Output of a DFT surrogate for known or invented materials (not calculations)

We ran ML-r²SCAN on ReSi on AlN(10-10) and found that its specific interface energy γi is 2.41 J/m2.
We ran ML-r²SCAN on AlGaAs2(001) with a ZrC overlayer and found that its specific interface energy γi is 0.41 J/m2.
We ran ML-r²SCAN on ZrCr2 on GaAs(001) and found that its specific interface energy γi is -0.11 J/m2.
We ran ML-r²SCAN on Co on GaP(001) and found that its specific interface energy γi is 1.49 J/m2.
When GaSb(001) with a Co2B overlayer is calculated with ML-r²SCAN, the specific interface energy γi is 1.58 J/m2.
We ran ML-r²SCAN on AlAs(110) with an Y3Au2 overlayer and found that its specific interface energy γi is -0.69 J/m2.
We ran ML-r²SCAN on YCu2 on diamond(111) and found that its specific interface energy γi is 2.81 J/m2.
We ran ML-r²SCAN on Ge(111) with a LaSi overlayer and found that its specific interface energy γi is -0.30 J/m2.